Surrogate-model predictions for materials that may not exist (not calculations).

When Be26GeS27 in F-43m, cubic is calculated with ML-r2SCAN, the hole mass is 1.26 m_e.
When AcBa2NpO6 in P-4m2, tetragonal is calculated with ML-r2SCAN, the hole mass is 8.1 m_e.